Machine-learning estimates, not calculations

SiO2(001) [P4_32_12] on rhombohedral KLaO2(10-14) by surrogate r2SCAN+rVV10 → work of interfacial separation 2.25 J/m^2
fcc Pb(100) on cubic PtAl(100) by surrogate r2SCAN+rVV10 → work of interfacial separation 1.71 J/m^2
Tl(0001) on a tetragonal zirconia-structured HfO2(001) substrate by surrogate r2SCAN+rVV10 (remark: this method failed a lab check: a work of adhesion's change between two substrates) → work of separation (WoS) 0.46 J/m^2
cubic LuS(100) on cubic InP(100) by surrogate r2SCAN+rVV10 (remark: this method failed a lab check: work of separation) → work of interfacial separation 1.36 J/m^2
orthorhombic BaPd(111) on orthorhombic RbO(011) by surrogate r2SCAN+rVV10 (remark: this method failed a lab check: work of separation) → work of interfacial separation 0.35 J/m^2
hexagonal Ti2GaC(0001) on orthorhombic Ru5Si3(010) by surrogate r2SCAN+rVV10 → work of interfacial separation 5.2 J/m^2
NaCl-type ThGe(100) on tetragonal Ti2N(210) by surrogate r2SCAN+rVV10 → work of interfacial separation 2.45 J/m^2
Pm-3m TlBr(100) on F-43m ZnTe(100) by surrogate r2SCAN+rVV10 → work of interfacial separation 0.25 J/m^2
fcc Ni(111) on rock-salt HoAs(100) by surrogate r2SCAN+rVV10 → work of interfacial separation 2.43 J/m^2
tetragonal TiAl(101) on γ′-Cu3Al(001) by surrogate r2SCAN+rVV10 → work of interfacial separation 3.36 J/m^2
Pm-3m LaPb3(110) on P4/nmm BaZrN2(001) by surrogate r2SCAN+rVV10 (remark: this method failed a lab check: work of separation) → work of interfacial separation 0.76 J/m^2
Pm-3m TmTl(111) on Pnma IrGe(001) by surrogate r2SCAN+rVV10 → work of interfacial separation 2.93 J/m^2